Machine-learned estimates follow: all values approximate what the named method would give, and none is a calculation or measurement. Some random noise has been added.

In this work, the binding energy (energy released when two neutral defects form a neutral pair) for the nearest-neighbour pair of a single Au atom replacing In and Ag at an interstitial site in InP (F-43m) at the ML-estimated HSE06 level is 1.40 eV.
Modelling an extra Pd atom between lattice sites and one Zr atom in place of a host Ge atom side by side in SiGe (F-43m) with ML-estimated HSE06, one finds that the binding energy (drop in energy from two distant neutral defects to one neutral pair) is about 2.0 eV.
For Mg on the Ge sublattice paired with an interstitial Pt atom at nearest-neighbour distance in germanium, the association energy (energy released on pairing, with all species neutral) expected from ML-estimated HSE06 is 2.1 eV.
Turning to the Re (hcp)/Si(111) heterointerface hosting In substituting for Si (remark: an idealized interface), the ML-estimated r2SCAN interfacial segregation energy (energy at the preferred interface site, taking the semiconductor interior as zero) amounts to -1.1 eV.
The value we adopt for the ML-estimated r2SCAN+rVV10 relaxed work of separation of a layer of CuZn(110) on a substrate of Co2Si-type Ni2Si(210) with N at an areal density of 7.3 nm^-2 sandwiched between them (remark: this method has passed no lab check, and failed one on pairs that react) is 2.4 J/m2.
